Approximate values from a learned model for materials that may not exist

calcium zinc germanide Ca2Zn3Ge6 (Fm-3m, no. 225) by ML-r2SCAN -> reflectivity at 650 nm 49.8 %
CsSiAsTe (C2/c, no. 15), evaluated at temperature T = 300 K by ML-r2SCAN -> ρc_v 1.07 MJ/(m³ K)